A machine-learned model estimated all of the following values to approximate the stated functional; they are not calculations or measurements. Some random noise has been added.

For P on the Si sublattice sitting between the Nb3In film and the Si(111) surface (remark: an idealized interface), the dopant segregation energy (best interface site relative to the semiconductor interior, negative if the interface is preferred) expected from ML-r2SCAN is -0.63 eV.
This section concerns substitutional Mg at the interface between WSi2 and Ge(001) (remark: an idealized interface), whose minimum segregation energy (interface minus semiconductor interior, at the most favourable site) in ML-r2SCAN is about -1.96 eV.
For reference, the ML-r2SCAN best-site segregation energy (interface minus semiconductor interior) for B on the Ge sublattice at the interface of Ge(111) with an overlayer of Y5Ge3 (remark: an idealized interface) is about -0.5 eV.
With exchange and correlation described by ML-r2SCAN, the minimum segregation energy (interface minus semiconductor interior, at the most favourable site) for S at a site normally held by Ge at the Ir2Si/Ge(111) interface (remark: an idealized interface) is about -2.14 eV.
With ML-r2SCAN, the interface segregation energy (referenced to the dopant inside the semiconductor, negative if the best interface site attracts it) for an extra Zr atom between lattice sites at the boundary between Si(001) and a film of ZrIr2 (remark: an idealized interface) is -1.9 eV.
At the ML-r2SCAN level, the bulk-to-interface transfer energy (dopant energy at the best interface site minus that in the semiconductor) for Ga occupying one Si site at the interface that Si(110) forms with NiB (relaxed from COD 9008947) (remark: an idealized interface) is -1.2 eV.
In the ML-r2SCAN description of an interface between NbO and Ge(111) containing the Ag_i defect (remark: an idealized interface), the best-site segregation energy (interface minus semiconductor interior) is -2.4 eV.
[ML-r2SCAN] The bulk-to-interface segregation energy for Se occupying one Si site at the SiGe(001) face beneath a layer of LaGe (remark: an idealized interface) is -1.3 eV.
